Machine-learning estimates, not calculations

Compound; Theory; Remark; Work of separation [J/m²]
RuGe (100) (P2₁3)/SiC₂N₄ (100) (Pn3̄m) interface; estimated r2SCAN+rVV10; -; 1.2
NbRu (101) (P4/mmm)/B₆As (101̄1) (R3̄m) interface; estimated r2SCAN+rVV10; this method failed a lab check: work of separation; 4
HfRu (110) (Pm3̄m)/Zr₅Te₄ (100) (I4/m) interface; estimated r2SCAN+rVV10; -; 1.7
ZrIr₃ (100) (Pm3̄m)/MoB (001) (I4₁/amd) interface; estimated r2SCAN+rVV10; -; 5.6
Sn (110) (I4₁/amd)/BaMoO₄ (001) (I4₁/a) interface; estimated r2SCAN+rVV10; this method failed a lab check: work of separation; 0.3
Ni (100) (Fm3̄m)/BAs (100) (F4̄3m) interface; estimated r2SCAN+rVV10; this method failed a lab check: work of separation; 4
Mo₅Ge₃ (110) (I4/mcm)/Ti (101̄0) (P6₃/mmc) interface; estimated r2SCAN+rVV10; -; 4.3
Lu (0001) (P6₃/mmc)/LaZn (110) (Pm3̄m) interface; estimated r2SCAN+rVV10; -; 2.2
Ni₃Si (110) (Pm3̄m)/MgAu (111) (Pm3̄m) interface; estimated r2SCAN+rVV10; -; 2.9
ThRh₃ (111) (Pm3̄m)/Co (111) (Fm3̄m) interface; estimated r2SCAN+rVV10; -; 3.7
SmSF (001) (P4/nmm)/BaMg₂As₂ (0001) (P3̄m1) interface; estimated r2SCAN+rVV10; -; 0.8
Tm (0001) (P6₃/mmc)/ZrO₂ (101) (P4₂/nmc) interface; estimated r2SCAN+rVV10; this method failed a lab check: work of separation; 2.5